ML estimates for real and hypothetical materials (not first-principles results).

We ran ML-r2SCAN+rVV10 with HSE06 band edges on orthorhombic BaCl$_2$(001) deposited on pyrochlore Gd$_2$Ti$_2$O$_7$(110) (remark: 4f levels left out) and found that its valence-band edge of BaCl$_2$ above that of Gd$_2$Ti$_2$O$_7$ is 0.04 eV.
We ran ML-r2SCAN+rVV10 with HSE06 band edges on trigonal SiO$_2$(10$\bar{1}$1) deposited on cubic PbTe(100) and found that its valence-band edge of SiO$_2$ above that of PbTe is -3.91 eV.
When trigonal Si$_3$N$_4$(10$\bar{1}$0) deposited on hexagonal MoTe$_2$(0001), coincidence cell 2 is calculated with ML-r2SCAN+rVV10 with HSE06 band edges, the valence-band edge of Si$_3$N$_4$ above that of MoTe$_2$ is -0.97 eV.
When orthorhombic BaI$_2$(001) deposited on orthorhombic RuP$_2$(101) is calculated with ML-r2SCAN+rVV10 with HSE06 band edges, the valence-band edge of BaI$_2$ above that of RuP$_2$ is -1.42 eV.
We ran ML-r2SCAN+rVV10 with HSE06 band edges on cuprite Cu$_2$O(111) deposited on monoclinic Nb$_2$O$_5$(111) and found that its valence-band edge of Cu$_2$O above that of Nb$_2$O$_5$ is 2.60 eV.
When t-ZrO$_2$(101) deposited on tetragonal MgF$_2$(100) is calculated with ML-r2SCAN+rVV10 with HSE06 band edges, the valence-band edge of ZrO$_2$ above that of MgF$_2$ is 2.81 eV.
We ran ML-r2SCAN+rVV10 with HSE06 band edges on P4/nmm NdOBr(001) on I4/mmm Cs2HgO2(001) (remark: 4f levels left out) and found that its valence-band edge of NdOBr above that of Cs$_2$HgO$_2$ is -3.78 eV.
When α-Li$_2$O(111) deposited on hexagonal BeO(0001)A is calculated with ML-r2SCAN+rVV10 with HSE06 band edges, the valence-band edge of Li$_2$O above that of BeO is 1.36 eV.
We ran ML-r2SCAN+rVV10 with HSE06 band edges on tetragonal Th$_2$N$_2$Te(103) deposited on cubic CdTe(110) and found that its valence-band edge of Th$_2$N$_2$Te above that of CdTe is 0.10 eV.
When stannite-type Cu$_2$CdSnTe$_4$(101) deposited on cubic GaAs(110) is calculated with ML-r2SCAN+rVV10 with HSE06 band edges, the valence-band edge of Cu$_2$CdSnTe$_4$ above that of GaAs is 0.15 eV.
When orthorhombic SiS$_2$(100) deposited on B1 LiH(100) is calculated with ML-r2SCAN+rVV10 with HSE06 band edges, the valence-band edge of SiS$_2$ above that of LiH is -2.12 eV.
We ran ML-r2SCAN+rVV10 with HSE06 band edges on monoclinic As$_2$Te$_3$(100) deposited on Ba$_2$HfO$_4$(001) (I4/mmm) and found that its valence-band edge of As$_2$Te$_3$ above that of Ba$_2$HfO$_4$ is 1.02 eV.
When SiO$_2$(100) (P4$_1$2$_1$2) deposited on anti-K2NiF4-type Ca$_4$P$_2$O(101) is calculated with ML-r2SCAN+rVV10 with HSE06 band edges, the valence-band edge of SiO$_2$ above that of Ca$_4$P$_2$O is -4.14 eV.
When cubic PbTe(110) deposited on cubic Si(100) is calculated with ML-r2SCAN+rVV10 with HSE06 band edges, the valence-band edge of PbTe above that of Si is -0.06 eV.
We ran ML-r2SCAN+rVV10 with HSE06 band edges on orthorhombic Sr$_3$GeO(010) deposited on rhombohedral Y$_6$WO$_{12}$(11$\bar{2}$0) and found that its valence-band edge of Sr$_3$GeO above that of Y$_6$WO$_{12}$ is 4.00 eV.
When 3R-CuCrO$_2$(1$\bar{1}$02) deposited on trigonal Nd$_2$O$_2$Se(01$\bar{1}$1) is calculated with ML-r2SCAN+rVV10 with HSE06 band edges (remark: 4f levels left out), the valence-band edge of CuCrO$_2$ above that of Nd$_2$O$_2$Se is -0.10 eV.
When Pm-3m RbAu(110) on P63/m LaBr3(10-11) is calculated with ML-r2SCAN+rVV10 with HSE06 band edges, the valence-band edge of RbAu above that of LaBr$_3$ is 3.12 eV.
We ran ML-r2SCAN+rVV10 with HSE06 band edges on rhombohedral double perovskite Ba$_2$BiSbO$_6$(11$\bar{2}$0) deposited on orthorhombic GeS(001) and found that its valence-band edge of Ba$_2$BiSbO$_6$ above that of GeS is -1.17 eV.
When L-Mg$_2$NF(001) deposited on tetragonal CuGaSe$_2$(101), coincidence cell 2 is calculated with ML-r2SCAN+rVV10 with HSE06 band edges, the valence-band edge of Mg$_2$NF above that of CuGaSe$_2$ is -0.73 eV.
We ran ML-r2SCAN+rVV10 with HSE06 band edges on B1 LiF(100) deposited on tetragonal GeO$_2$(100) and found that its valence-band edge of LiF above that of GeO$_2$ is -1.21 eV.
When tetragonal Na$_2$HgO$_2$(001) deposited on cubic ScAuSn(110) is calculated with ML-r2SCAN+rVV10 with HSE06 band edges, the valence-band edge of Na$_2$HgO$_2$ above that of ScAuSn is -1.89 eV.
When rhombohedral CuInO$_2$(01$\bar{1}$2) deposited on tetragonal Ba$_2$PbO$_4$(112) is calculated with ML-r2SCAN+rVV10 with HSE06 band edges, the valence-band edge of CuInO$_2$ above that of Ba$_2$PbO$_4$ is 1.25 eV.
We ran ML-r2SCAN+rVV10 with HSE06 band edges on trigonal BeF$_2$(10$\bar{1}$0) deposited on monoclinic Ba$_3$As$_{14}$(010) and found that its valence-band edge of BeF$_2$ above that of Ba$_3$As$_{14}$ is -6.26 eV.
When cubic CdF$_2$(111) deposited on trigonal SrMg$_2$Bi$_2$(0001) is calculated with ML-r2SCAN+rVV10 with HSE06 band edges, the valence-band edge of CdF$_2$ above that of SrMg$_2$Bi$_2$ is -5.38 eV.